La8Mg15AlIn [P4/mmm] by ML-r2SCAN meta-GGA -> elastic constant (C13) 27 GPa
C13H15N5O2S [P-1] by ML-r²SCAN+rVV10 -> elastic constant (C13) 10 GPa
Hf2Zr3Ta [P4/mmm] by ML-r2SCAN meta-GGA -> elastic constant (C13) 84 GPa
La2NiGa [P21/m] by ML-r2SCAN meta-GGA -> elastic constant (C13) 39 GPa
Tb6P8Pd14Ru3Rh [P31m] by ML-r2SCAN meta-GGA -> elastic constant (C13) 117 GPa
YAgAu [Imm2] by ML-r2SCAN meta-GGA -> elastic constant (C13) 66 GPa
Ca3PdAl3 [P4mm] by ML-r2SCAN meta-GGA -> elastic constant (C13) 34 GPa
La2NiGe2 [C2/m] by ML-r2SCAN meta-GGA -> elastic constant (C13) 43 GPa